## Fe14GeW9O46 (P1)
ML-r2SCAN+U results
elastic shear modulus: 57 GPa

## BeTe(110)/YH2 interface
ML-r2SCAN results
interface energy per unit area: -0.35 J m-2

## K2LiTeSe2Cl (2-21) surface (P-1, no. 2)
ML-r2SCAN+rVV10 results
surface formation energy: 0.28 J m-2

## amorphous Si61C39 oxynitride with 50% N
ML-r2SCAN with HSE06's shift results
remark: a learned potential made the glass; this method failed a lab check
estimated Tauc gap: 4.23 eV

## CsZr2As3 (10-11) surface (R-3m, no. 166)
ML-r2SCAN results
surface formation energy: 0.56 J m-2

## PaPuO6 (I4/m)
ML-r2SCAN results
remark: without LO-TO splitting
maximum zone-center phonon frequency (no LO-TO splitting): 812 1/cm

## Cr6Al16Si7 (Fm-3m, no. 225)
ML-r2SCAN results
elastic shear modulus: 81 GPa

## amorphous Al59As24Li17 oxide
ML-r2SCAN+rVV10 results
remark: a learned potential made the glass
dens.: 3.44 g/cm³

## film of a-Er0.6Ge0.4O1.7 on Si
ML-r2SCAN with hybrid band edges results
remark: a learned potential made the glass; this method failed a lab check; 4f levels left out
CBO (Er0.6Ge0.4O1.7 minus Si): 1.21 eV

## Ag2CaZrO4 (100) surface (P2/m, no. 10)
ML-r2SCAN results
valence band maximum below the vacuum level: 5.10 eV

## Sr3Ga3Ir2TaO14 (02-21) surface (P321, no. 150)
ML-r2SCAN results
surface formation energy: 1.20 J m-2

## Sr3Os2O7 (Ccce, no. 68), pair of Os_Sr and Sr_Os antisite defects, charge: 0
ML-r2SCAN results
total energy change on exchanging the positions of two nearby atoms: 5.30 eV

## Ba2Sb2O5 (Pnma, no. 62)
ML-r2SCAN results
estimated band-gap energy: 2.55 eV

## V4AlC3 (P63/mmc), (10-10) surface
ML-RPBE results
DFT (RPBE) adsorption energy for H*: -0.36 eV

## AlSn4C4N (Cmc21)
ML-r2SCAN results
estimated band-gap energy: 0.78 eV

## CdSe(0001)/ScRh3 interface
ML-r2SCAN results
interface energy per unit area: -0.04 J m-2

## Pnma Cr3C(001)/Fm-3m LuS(100)
ML-r2SCAN+rVV10 results
remark: this method failed a lab check
interfacial work of separation: 2.72 J m-2

## R-3m CdCN2(01-12)/F-43m BN(111)B interface
ML-r2SCAN+rVV10 with HSE06 band edges results
VBO (CdCN2 relative to BN): -0.70 eV

## CuWC2 (101) surface (Pnma, no. 62)
ML-r2SCAN results
workfunction: 4.77 eV

## Ta4Co5As5 (I-4, no. 82), substitutional C impurity at the As site
ML-r2SCAN with HSE06 band edges results
remark: further charges may be stable
trap level E_t − E_v (0/−1): 1.14 eV

## Al2WN3 (P3m1, no. 156)
ML-r2SCAN results
elastic shear modulus: 125 GPa

## R-3m Bi2Te2S(0001)/P-3m1 MgBe2N2(0001), fit 4
ML-r2SCAN+rVV10 results
remark: this method failed a lab check
interfacial work of separation: 0.31 J m-2

## Tl2AgSbBr4Cl2 (101) surface (I4/mmm, no. 139)
ML-r2SCAN+rVV10 results
surface formation energy: 0.22 J m-2

## amorphous Si-Ti-Li-Ca-O (cation ratio Si:Ti:Li:Ca = 49:30:11:10)
ML-r2SCAN with HSE06's shift results
remark: a learned potential made the glass; this method failed a lab check
estimated Tauc gap: 4.61 eV